Estimated by a model fitted to DFT

## P4132 Nb3Al2C(100) on I4/m Ti5Se4(100)
ML-predicted r2SCAN+rVV10 results
separation work: 1.65 J m-2